Estimated by a model fitted to DFT

formula  functional  remark  result
ThCu2P2(0001) deposited on InP(111)B  ML-estimated r²SCAN+rVV10  -  ideal work of separation (W_sep) 1.25 J/m^2
SrMg(100) deposited on Er(0001)  ML-estimated r²SCAN+rVV10  -  ideal work of separation (W_sep) 1.77 J/m^2
FeAl3Si2(001) deposited on PbZrO3(001)  ML-estimated r²SCAN+rVV10  this method failed a lab check: work of separation  ideal work of separation (W_sep) 2.16 J/m^2
I-42m V3S(100) on I41/amd WB(001)  ML-estimated r²SCAN+rVV10  -  ideal work of separation (W_sep) 3.8 J/m^2
Pt(111) deposited on ScSe(100)  ML-estimated r²SCAN+rVV10  -  ideal work of separation (W_sep) 3.18 J/m^2
YbSi2(10-11) deposited on Ru5Si3(010)  ML-estimated r²SCAN+rVV10  -  ideal work of separation (W_sep) 3.61 J/m^2
TiRu(110) deposited on Nb4AlC3(0001)  ML-estimated r²SCAN+rVV10  -  ideal work of separation (W_sep) 4.92 J/m^2
Fd-3m TiW(110) [bcc (110)] on Pm-3m LaCd(110)  ML-estimated r²SCAN+rVV10  -  ideal work of separation (W_sep) 2.64 J/m^2
Al(110) deposited on Cu3Sn(001)  ML-estimated r²SCAN+rVV10  -  ideal work of separation (W_sep) 1.78 J/m^2
P-31m CaSb2O6(11-20) on Pna21 BeSiN2(010)  ML-estimated r²SCAN+rVV10  -  ideal work of separation (W_sep) 3.18 J/m^2
Ru(0001) deposited on Li2S(111)  ML-estimated r²SCAN+rVV10  this method failed a lab check: work of separation  ideal work of separation (W_sep) 0.92 J/m^2
Re(0001) on Ca-ended CaSnO3(010) (orthorhombic perovskite structure)  ML-estimated r²SCAN+rVV10  this method failed a lab check: a work of adhesion's change between two substrates  separation work 1.3 J/m^2